Approximate values from a learned model:

We ran ML-r2SCAN+rVV10 with HSE06 band edges on a LaOF(100) [P4/nmm]/LiC(101) [Immm] stack and found that its ΔE$_v$ (film relative to the substrate) is -0.02 eV.

When a PbS(100) [Fm-3m]/Cu$_2$HgSiTe$_4$(110) [I-42m] stack is calculated with ML-r2SCAN+rVV10 with HSE06 band edges, the ΔE$_v$ (film relative to the substrate) is 0.01 eV.